Approximate values from a learned model for possibly hypothetical materials.

Compound; Functional; Remark; Result
amorphous La47Si44Al9 oxynitride with 21% N; ML-HSE06 hybrid DFT; a learned potential made the glass; estimated bandgap with tail states 4.40 eV
amorphous Si0.9Sc0.1O1.347N0.402; ML-r2SCAN meta-GGA; a learned potential made the glass; estimated bandgap with tail states 3.41 eV
amorphous 67.5SiO2–21.9Al2O3–10.6La2O3 (mol%); ML-r2SCAN meta-GGA; a learned potential made the glass; estimated bandgap with tail states 4.32 eV
amorphous Si66Y17Al17 oxide; ML-HSE06 hybrid DFT; a learned potential made the glass; estimated bandgap with tail states 5.87 eV
amorphous As43Al38Y19 oxynitride with 29% N; ML-HSE06 hybrid DFT; a learned potential made the glass; estimated bandgap with tail states 3.82 eV
amorphous Sb79La21 oxynitride with 7% N; ML-r2SCAN meta-GGA; a learned potential made the glass; estimated bandgap with tail states 2.50 eV
amorphous Sb48Ge14Te30S8; ML-r2SCAN+D3; a learned potential made the glass; estimated band gap excluding tail states 0.99 eV
amorphous 87.6TeO2–9.6Y2O3–2.8Al2O3 (mol%); ML-HSE06 hybrid DFT; a learned potential made the glass; estimated bandgap with tail states 3.56 eV